Machine-learning estimates for possibly hypothetical materials (not calculations)

CuZnBr6 (R-3) | ML-r2SCAN+U | bulk modulus K: 18 GPa
melt-quenched amorphous titanium germanium tellurium silicon oxide (Ge/(Ti+Ge+Te+Si) = 0.28, Te/(Ti+Ge+Te+Si) = 0.2, Si/(Ti+Ge+Te+Si) = 0.09) | ML-r2SCAN+rVV10 (remark: a learned potential made the glass) | volumetric mass density: 4.1 g/cc
amorphous In44Mg15Te21Se20 | ML-r2SCAN+rVV10 (remark: a learned potential made the glass) | volumetric mass density: 5.5 g/cc
Nb2Ga2Cu2RhAu (P-1) | ML-r²SCAN | E_f: -0.3 eV per atom
triclinic Cu2Ra2Fr2SbCl7 (P-1, #2) | ML-r2SCAN+rVV10 | predicted bandgap energy: 1.5 eV
gallium(010) coating on Ti-terminated pentatitanium trisilicide (0001) | ML-r2SCAN+rVV10 (remark: this method failed a lab check) | interface separation energy: 2.7 J/m²
rhombohedral Cd3ZnSe4 (R3m, #160) | ML-r2SCAN+rVV10 | me*: 0.11 m_0
monoclinic ZrNiY2O6 (P2_1/c, #14) | ML-r²SCAN | shear modulus of elasticity: 76 GPa
monolayer PdSe2 on Ru(10-11) | ML-r2SCAN+rVV10 | work per unit area to rigidly separate the interface: 4.4 J/m²
Li in W at 800 K | ML-r²SCAN | free energy of grain boundary segregation: -0.8 eV
In0.5Al0.25Ga0.25As/In0.25Al0.4375Ga0.3125As0.875P0.125 heterojunction on a (110) InP substrate | ML-HSE06 + SOC (remark: this method failed a lab check) | valence band offset Ev(first layer) − Ev(second layer): 0.0 eV
tetragonal Pd3La5(102) (I4/mcm, #140) | ML-r²SCAN | surface energy γ: 0.8 J/m²